Estimated by a model fitted to DFT

cubic ThN(100) on an orthorhombic HfSi(210) substrate by ML-predicted r2SCAN+rVV10 => ideal work of separation 2.12 J/m^2
rhombohedral AgScO2(01-12) on a cubic Si(111) substrate by ML-predicted r2SCAN+rVV10 => ideal work of separation 1.8 J/m^2